Machine-learning estimates, not calculations

Calculations on Cr migration by the interstitial mechanism in Ge (Fd-3m) (diamond-cubic, charge +3) with ML-predicted DFT-r2SCAN yield a migration barrier of 0.97 eV.